Surrogate-model predictions

When ScRh3(110) (Pm-3m) grown on Ag2BaS2(0001) (P-3m1) is calculated with estimated r2SCAN+rVV10 (remark: this method failed a lab check: work of separation), the W_sep is 2.09 J m⁻².
When CoSi(111) (P213) grown on Ti3B4(001) (Immm) is calculated with estimated r2SCAN+rVV10, the W_sep is 4.29 J m⁻².
When Al(111) (Fm-3m) grown on NbTe4(110) (P4/mcc) is calculated with estimated r2SCAN+rVV10, the W_sep is 0.81 J m⁻².
When TiSi(210) (Pnma) grown on BeSiN2(010) (Pna21) is calculated with estimated r2SCAN+rVV10 (remark: this method failed a lab check: work of separation), the W_sep is 2.01 J m⁻².
We ran estimated r2SCAN+rVV10 on V(110) (Im-3m) grown on GaSb(110) (F-43m) (remark: this method failed a lab check: work of separation) and found that its W_sep is 2.76 J m⁻².
When VN(100) (Fm-3m) grown on TiGa3(112) (I4/mmm) is calculated with estimated r2SCAN+rVV10, the W_sep is 1.58 J m⁻².
We ran estimated r2SCAN+rVV10 on YSe(100) (Fm-3m) grown on ScAs(100) (Fm-3m) and found that its W_sep is 1.41 J m⁻².
When CoPt(100) (P4/mmm) grown on VN(100) (Fm-3m) is calculated with estimated r2SCAN+rVV10, the W_sep is 3.06 J m⁻².